Neural-network predictions for real and hypothetical materials

- La2CrPt5 in C2, No. 5: ML-hybrid DFT (HSE06) predicted band gap 0.00 eV